Formula	Space group	Theory	Result
InMoHf2	R-3, #148	ML-r2SCAN	plasma frequency 3.09 eV
Pd3Li2B	P4332, #212	ML-r2SCAN	plasma frequency 3.08 eV
CuMn5Ti6PN2	Pm, #6	ML-r2SCAN	plasma frequency 1.85 eV
PdRu5Y6	Immm, #71	ML-r2SCAN	plasma frequency 5.38 eV
CuCoSc6	I4/mmm, #139	ML-r2SCAN	plasma frequency 2.30 eV
Re2AlSn3	Amm2	ML-r2SCAN	plasma frequency 2.53 eV
Ag4Ga4Ba5	I4/m, #87	ML-r2SCAN	plasma frequency 2.25 eV
Hf4GaFe4Ge5	Imm2	ML-r2SCAN	plasma frequency 1.72 eV
Sc7Se3S5	R3m, #160	ML-r2SCAN	plasma frequency 3.30 eV
In3SrLa2	Cm, #8	ML-r2SCAN	plasma frequency 2.09 eV
SnIn2Te2	C2/m, #12	ML-r2SCAN+rVV10	plasma frequency 1.88 eV
Y2HfAg12Ge6Au3	R-3m, #166	ML-r2SCAN	plasma frequency 3.45 eV
Pd2Ni7	Immm, #71	ML-r2SCAN	plasma frequency 5.96 eV
MgIn4Au3Ba2	P-4m2, #115	ML-r2SCAN	plasma frequency 4.29 eV
Al2NiY6	P-62m, #189	ML-r2SCAN	plasma frequency 2.54 eV
CuKCr4S8	R3m	ML-r2SCAN	plasma frequency 1.21 eV
Pb2NiY5	Pbam, #55	ML-r2SCAN	plasma frequency 1.69 eV
Ti3TaCo4	Pm-3m	an ML model of the bands' velocities (r2SCAN, with PBEsol's spin-orbit correction)	plasma energy in r2SCAN 3.94 eV
FeYSi4	P21/m, #11	ML-r2SCAN	plasma frequency 2.54 eV
AuAl2La2	Immm, #71	ML-r2SCAN	plasma frequency 3.07 eV
W4Mo2Nb5Hf	Pbcm, #57	ML-r2SCAN	plasma frequency 5.75 eV
TiPbS2	P63/mmc, #194	ML-r2SCAN, from the Fermi surface	mean plasma frequency 4.39 eV
Pt4GaAl8Sc2Ca	P-43m, #215	ML-r2SCAN, from the Fermi surface	mean plasma frequency 3.77 eV
Pt4Sr7Ge13	P4/m, #83	ML-r2SCAN	plasma frequency 2.38 eV